Estimated by a model fitted to DFT

Calculations on P occupying one Hf site adjacent to one Mg atom in place of a host Hf atom in monoclinic HfO2 (P21/c) with ML-estimated HSE06 yield a binding energy when E_F lies at the host's own trapped hole's level of 0.43 eV.